Surrogate-model predictions

Calculations on Immm K2PtS2(011) on Cmce LaOS(201) with ML-estimated r2SCAN+rVV10 yield a work of separation of 0.55 J/m². With ML-estimated r2SCAN+rVV10, we obtain for the Cr (110)–PtSi (210) interface (remark: this method has passed no lab check, and failed one on pairs that react) a work of separation of 3.27 J/m². With ML-estimated r2SCAN+rVV10, we obtain for ZrGe (110) (Pnma) deposited on PbTiO$_3$ (100) (Pm$\bar{3}$m) (remark: this method failed a lab check: work of separation) a work of separation of 1.61 J/m². Calculations on Au (100) (Fm$\bar{3}$m) deposited on Hf$_3$AlN (021) (Cmcm) with ML-estimated r2SCAN+rVV10 yield a work of separation of 4.1 J/m². Calculations on Fm-3m Pt(100) on Fm-3m Ir2P(111) with ML-estimated r2SCAN+rVV10 yield a work of separation of 4.05 J/m². With ML-estimated r2SCAN+rVV10, we obtain for MoP (10$\bar{1}$1) (P$\bar{6}$m2) deposited on HfS$_3$ (001) (P2$_1$/m) (remark: this method failed a lab check: work of separation) a work of separation of 1.24 J/m². With ML-estimated r2SCAN+rVV10, we obtain for SnO$_2$ (110) (P4$_2$/mnm) deposited on NaBr (100) (Fm$\bar{3}$m) a work of separation of 0.62 J/m². With ML-estimated r2SCAN+rVV10, we obtain for I4/mcm CoSn2(100) on Fddd TiGe2(111) a work of separation of 1.6 J/m². With ML-estimated r2SCAN+rVV10, we obtain for Ba$_3$SnO (100) (Pm$\bar{3}$m) deposited on Sb$_2$S$_3$ (100) (Pnma) (remark: this method failed a lab check: work of separation) a work of separation of 1.58 J/m². With ML-estimated r2SCAN+rVV10, we obtain for ZnAl$_2$Te$_4$ (100) (I$\bar{4}$) deposited on Ba$_2$ZrO$_4$ (001) (I4/mmm) a work of separation of 0.28 J/m². With ML-estimated r2SCAN+rVV10, we obtain for CaF$_2$ (111) (Fm$\bar{3}$m) deposited on Lu$_2$Si$_2$O$_7$ (010) (C2/m) a work of separation of 1.13 J/m². Calculations on PrMg$_2$ (111) (Fd$\bar{3}$m) deposited on BaS (100) (Fm$\bar{3}$m) with ML-estimated r2SCAN+rVV10 (remark: this method failed a lab check: work of separation) yield a work of separation of 0.7 J/m².